K0.5Ag0.5Nb0.75Sb0.25O3/KNbO3 heterostructure on a (001) AgNbO3 substrate / an ML model of a dielectric-dependent hybrid with spin–orbit coupling (remark: this method failed a lab check) / hole barrier from the first layer into the second 0.2 eV
β-Ga1.5In0.5O3/β-Al0.5In0.25Ga1.25O3 heterostructure on a (010) β-Ga2O3 substrate / an ML model of a dielectric-dependent hybrid with spin–orbit coupling (remark: this method failed a lab check) / hole barrier from the first layer into the second 0.0 eV
Sr0.5Ca0.5Zr0.75Sn0.25O3/Ca0.5Ba0.5SnO3 heterostructure on a (001) LaScO3 substrate / an ML model of a dielectric-dependent hybrid with spin–orbit coupling (remark: this method failed a lab check) / hole barrier from the first layer into the second 0.1 eV
PbSnO3/CaHfO3 heterostructure on a (001) La0.5Bi0.5Ga0.25Sc0.75O3 substrate / an ML model of a dielectric-dependent hybrid with spin–orbit coupling (remark: this method failed a lab check) / hole barrier from the first layer into the second 0.9 eV
PbHfO3/Ca0.5Pb0.5HfO3 on BiYO3(001) / an ML model of a dielectric-dependent hybrid with spin–orbit coupling (remark: this method failed a lab check) / hole barrier from the first layer into the second -0.1 eV
SrTi0.25Sn0.75O3/KTaO3 heterostructure on a (001) PbTiO3 substrate / an ML model of a dielectric-dependent hybrid with spin–orbit coupling (remark: this method failed a lab check) / hole barrier from the first layer into the second -0.2 eV
β-Ga2O3/β-AlIn0.25Ga0.75O3 on β-In0.5Ga1.5O3(010) / an ML model of a dielectric-dependent hybrid with spin–orbit coupling (remark: this method failed a lab check) / hole barrier from the first layer into the second 0.1 eV
SrHf0.5Zr0.5O3/PbTi0.75Hf0.25O3 heterostructure on a (001) Y0.5Bi0.5Sc0.75Lu0.25O3 substrate / an ML model of a dielectric-dependent hybrid with spin–orbit coupling (remark: this method failed a lab check) / hole barrier from the first layer into the second -1.5 eV
β-Al0.5In0.25Ga1.25O3/β-Ga1.5In0.5O3 heterostructure on a (001) β-In0.25Ga1.75O3 substrate / an ML model of a dielectric-dependent hybrid with spin–orbit coupling (remark: this method failed a lab check) / hole barrier from the first layer into the second 0.0 eV
KTa0.25Sb0.75O3/SrHfO3 on KTa0.25Sb0.75O3(001) / an ML model of a dielectric-dependent hybrid with spin–orbit coupling (remark: this method failed a lab check) / hole barrier from the first layer into the second -0.3 eV
PbZrO3/Pb0.5Sr0.5SnO3 heterostructure on a (001) Ba0.5Pb0.5ZrO3 substrate / an ML model of a dielectric-dependent hybrid with spin–orbit coupling (remark: this method failed a lab check) / hole barrier from the first layer into the second 0.4 eV
PbTi0.5Sn0.5O3/BaGe0.5Zr0.5O3 heterostructure on a (001) SrSnO3 substrate / an ML model of a dielectric-dependent hybrid with spin–orbit coupling (remark: this method failed a lab check) / hole barrier from the first layer into the second 1.0 eV